Source of all values: a machine-learned model estimating the named method's output, not calculations or measurements. Some random noise has been added.

Result for the Ag interstitial adjacent to one Ba atom in place of a host Zn atom in zinc-blende ZnS, estimated HSE06 level, association energy (energy released on pairing, with all species neutral): 0.79 eV.
Estimated HSE06 neutral-pair binding energy (positive when the pair is more stable than its separate neutral parts) for the nearest-neighbour pair of S substituting for O and the Mn_i defect in bixbyite Y2O3: 0.4 eV.
We report the estimated HSE06 binding energy (separated minus paired, all defects neutral) for a complex of Co on the Ce sublattice and C at a site normally held by O at nearest-neighbour separation in fluorite CeO2 as about 5.0 eV.
Turning to a defect pair in fluorite CeO2 with Al occupying one Ce site next to the Ce monovacancy, the estimated HSE06 neutral binding energy (referenced to the two isolated neutral defects, positive if pairing is favoured) amounts to about 0.0 eV.
For the relaxed separation energy per unit area of the CuAu(101)-on-SiC(11-20) (4H structure) interface carrying N at 1/2 monolayer coverage (remark: not checked against measurements), estimated r2SCAN yields about 0.8 J/m².
Our estimated HSE06 estimate of the binding energy (cost of moving the two defects far apart, all species neutral) for F at an interstitial site paired with interstitial Li at nearest-neighbour distance in SiGe, ordered as zinc blende (the real alloy is random) is about 1.0 eV.
For a layer of Ta(110) on a substrate of wurtzite-type AlN(11-20) with 7.5 atoms/nm² of S sandwiched between them (remark: this method failed its lab check), the relaxed work of separation expected from estimated r2SCAN+rVV10 is 0.5 J/m².
Estimated r2SCAN predicts the separation energy per unit area (after relaxation, impurity kept on the side that minimizes the energy) for Pt(001) bonded to zircon-type HfSiO4(100) with S at a dose of 1.2e15 cm^-2 in between (remark: not checked against measurements) to be 0.2 J/m2.
Within the estimated r2SCAN approximation, the energy of segregation (dopant at the optimal interface site minus dopant in the semiconductor) for substitutional P on the Si site at the plane of contact between CaSi and Si(110) (remark: an idealized interface) takes the value about -1.2 eV.
For an extra Mn atom between lattice sites at the buried interface of ScPd3-covered Si(001) (remark: an idealized interface), the estimated r2SCAN interface segregation energy (referenced to the dopant inside the semiconductor, negative if the best interface site attracts it) is -1.75 eV.
If you need the binding energy (neutral pair relative to its separate neutral parts, positive if bound) for substitutional Br on the S site in the first coordination shell of one Cu atom in place of a host Mo atom in MoS2 (P63/mmc), estimated HSE06 gives 1.8 eV.
Within estimated r2SCAN, the interfacial segregation energy for substitutional P at the plane of contact between Ta (bcc) and Si(110) (remark: an idealized interface) comes to -1.6 eV.
